Predictions of a model fitted to DFT for materials that may not exist (not simulated directly).

| formula | symmetry | system | method | migration barrier [eV] |
|---|---|---|---|---|
| LaGdTi2O7 | P21 | La migration by the vacancy mechanism, charge: 1, path: the easiest | ML-r2SCAN+U on a learned potential's paths | 3.31 |
| La₅O₁₂Zn₂ | C2/m | migration of the lanthanum vacancy, ion charge: 3, path: the easiest | ML-r2SCAN on a learned potential's paths | 1.94 |
| Mg₂O₄Sn | Imma | migration of the magnesium vacancy, ion charge: 2, path: the easiest | ML-r2SCAN on a learned potential's paths | 0.71 |
| double perovskite InO₆Sr₂Ta | - | migration of the oxygen vacancy, ion charge: -2, path: the easiest | ML-r2SCAN+U on a learned potential's paths | 0.83 |
| GeO₄Sc₅ | I4/m | Oᵢ diffusion, path: the easiest | ML-r2SCAN on a learned potential's paths | 0.87 |
| InAlN2 | Pmc21 | N migration by the vacancy mechanism, charge: -3, path: the easiest | ML-r2SCAN on a learned potential's paths | 2.07 |
| fcc Co | - | migration of the cobalt vacancy, path: the easiest | ML-r2SCAN on a learned potential's paths | 1.10 |
| Ag₂Cr₃S₈Ta | P2/m | Agᵢ diffusion, ion charge: 2, path: the easiest | ML-HSE06 on a learned potential's paths | 0.22 |